{"compound": "La8Ta7CrRu8F8", "space_group": "P21/m", "method": "ML-DFT-r2SCAN", "C11 [GPa]": 188}
{"compound": "orthorhombic Bi₂Fe₂O₅", "space_group": "Pnma", "method": "ML-r2SCAN+U", "C11 [GPa]": 120}
{"compound": "orthorhombic Mg₄ZnGaPd₃Pt₃", "space_group": "Cmmm", "method": "ML-DFT-r2SCAN", "C11 [GPa]": 202}
{"compound": "tetragonal La₂ScAl₂", "space_group": "P4/mbm", "method": "ML-DFT-r2SCAN", "C11 [GPa]": 79}
{"compound": "tetragonal CoWRh₆", "space_group": "P4/mmm", "method": "ML-DFT-r2SCAN", "C11 [GPa]": 455}
{"compound": "orthorhombic NbIrS₄", "space_group": "Pmn2₁", "method": "ML-r2SCAN+rVV10", "C11 [GPa]": 200}
{"compound": "orthorhombic Rb₂Ag₃In", "space_group": "Pmma", "method": "ML-DFT-r2SCAN", "C11 [GPa]": 39}
{"compound": "La5Y2Sc2Zn4Si2Ge6", "space_group": "Immm", "method": "ML-DFT-r2SCAN", "C11 [GPa]": 148}
{"compound": "tetragonal DyNi₄P₂", "space_group": "P4₂/mnm", "method": "ML-DFT-r2SCAN", "C11 [GPa]": 272}
{"compound": "tetragonal CaPt₂GaZn", "space_group": "P4/nmm", "method": "ML-DFT-r2SCAN", "C11 [GPa]": 147}
{"compound": "rhombohedral Fe₃PtO₂F₈", "space_group": "R-3", "method": "ML-r2SCAN+U", "C11 [GPa]": 130}
{"compound": "monoclinic Bi₂PdF₈", "space_group": "C2/m", "method": "ML-r2SCAN+rVV10", "C11 [GPa]": 122}
{"compound": "orthorhombic Ba₃Ga₂As₄", "space_group": "Pnnm", "method": "ML-DFT-r2SCAN", "C11 [GPa]": 66}
{"compound": "monoclinic MnPdAu₄", "space_group": "C2/m", "method": "ML-DFT-r2SCAN", "C11 [GPa]": 196}
{"compound": "orthorhombic SrRhON", "space_group": "Pca2₁", "method": "ML-DFT-r2SCAN", "C11 [GPa]": 156}
{"compound": "monoclinic Y₆GeS₅", "space_group": "C2/m", "method": "ML-DFT-r2SCAN", "C11 [GPa]": 162}
{"compound": "hexagonal LaFe₂", "space_group": "P-6m2", "method": "ML-DFT-r2SCAN", "C11 [GPa]": 98}
{"compound": "orthorhombic magnesium selenide", "space_group": "Pbcm", "method": "ML-DFT-r2SCAN", "C11 [GPa]": 66}
{"compound": "monoclinic In₂GaBi", "space_group": "P2₁/m", "method": "ML-r2SCAN+rVV10", "C11 [GPa]": 63}
{"compound": "tetragonal CsKCaBr₄", "space_group": "I4₁md", "method": "ML-r2SCAN+rVV10", "C11 [GPa]": 38}
{"compound": "tetragonal Ca₅SbSi₂", "space_group": "I4/mcm", "method": "ML-DFT-r2SCAN", "C11 [GPa]": 98}
{"compound": "rhombohedral Sc₃In₃TiSe₈", "space_group": "R-3m", "method": "ML-r2SCAN+rVV10", "C11 [GPa]": 87}
{"compound": "monoclinic Sr₈ZnGa₂", "space_group": "C2/m", "method": "ML-DFT-r2SCAN", "C11 [GPa]": 32}
{"compound": "monoclinic Ba₆P₂N", "space_group": "P2₁/c", "method": "ML-r2SCAN+rVV10", "C11 [GPa]": 44}
{"compound": "Y2Ta2N3", "space_group": "C2/m", "method": "ML-DFT-r2SCAN", "C11 [GPa]": 338}
{"compound": "trigonal K₆Hf₃Zn₂RuO₁₃", "space_group": "P3m1", "method": "ML-DFT-r2SCAN", "C11 [GPa]": 204}
{"compound": "Pu12H14Te4S2", "space_group": "P-1", "method": "ML-r2SCAN+rVV10", "C11 [GPa]": 101}
{"compound": "CuInAl2S6", "space_group": "Cc", "method": "ML-r2SCAN+rVV10", "C11 [GPa]": 84}
{"compound": "monoclinic BaCa₂Al₂As₄", "space_group": "C2/m", "method": "ML-r2SCAN+rVV10", "C11 [GPa]": 88}
{"compound": "weberite-type Y₃TaO₇", "space_group": "C222₁", "method": "ML-DFT-r2SCAN", "C11 [GPa]": 251}
{"compound": "tetragonal CrBSi", "space_group": "I4mm", "method": "ML-DFT-r2SCAN", "C11 [GPa]": 459}
{"compound": "tetragonal Y₂Ru", "space_group": "I4/mmm", "method": "ML-r2SCAN+rVV10", "C11 [GPa]": 154}